Compound  Space group  System  Theory  Remark  Result
NbCoMg2O6  Fm-3m  -  ML-r2SCAN+U  -  electron band mass 0.71 m₀
a-SiO2/a-HfO2 interface with Mg–Y oxide interlayer (cation ratio 50:50, total cation dose 3.6×10¹⁴ cm⁻²)  -  -  ML-r2SCAN  a learned potential made the glass; this method failed a lab check; the HfO2 is largely crystalline  threshold voltage shift -0.371 V
ZnSe0.875Te0.125/Al0.1875Ga0.8125As0.8125P0.1875 heterojunction, (110) orientation, at the in-plane lattice constant of GaAs  -  -  ML-HSE06 with spin–orbit coupling  this method failed a lab check  conduction band offset (Al0.1875Ga0.8125As0.8125P0.1875 relative to ZnSe0.875Te0.125) 0.11 eV
Ta3Sn on SiGe(110)  -  -  ML-r2SCAN  -  interface energy per unit area 0.64 J/m^2
Al0.25Ga0.75As0.875P0.125/In0.3125Ga0.6875As0.3125P0.6875 heterojunction, (001) orientation, at the in-plane lattice constant of In0.25Ga0.75As  -  -  ML-HSE06 with spin–orbit coupling  this method failed a lab check  valence band offset (Al0.25Ga0.75As0.875P0.125 relative to In0.3125Ga0.6875As0.3125P0.6875) 0.09 eV
LiO3As2  C2/m  -  ML-r2SCAN  -  E_form -1.43 eV atom⁻¹
Al0.0625Ga0.9375As/AlAs0.5625Sb0.4375 heterojunction, (110) orientation, at the in-plane lattice constant of InP  -  -  ML-HSE06 with spin–orbit coupling  this method failed a lab check  valence band offset (Al0.0625Ga0.9375As relative to AlAs0.5625Sb0.4375) 0.17 eV
Au  Fm-3m  dilute Sn solute  ML-r2SCAN  -  solution enthalpy referenced to the pure solute element 0.10 eV
PtTe2/ML HfSe2  -  -  ML-r2SCAN+rVV10 with HSE06 band edges  this method failed a lab check  electron injection barrier 0.22 eV
YF3 (001)/K (110) interface  -  -  ML-r2SCAN+rVV10 with HSE06 band edges  -  electron injection barrier 2.32 eV
In0.0625Al0.9375As/InP on InP(110)  -  -  ML-HSE06 with spin–orbit coupling  this method failed a lab check  valence band offset (In0.0625Al0.9375As relative to InP) 0.10 eV
CaSnO3/KNb0.25Sb0.75O3 heterojunction, (001) orientation, at the in-plane lattice constant of La0.5Y0.5ScO3  -  -  an ML model of a dielectric-dependent hybrid with spin–orbit coupling  this method failed a lab check  conduction band offset (KNb0.25Sb0.75O3 relative to CaSnO3) -1.53 eV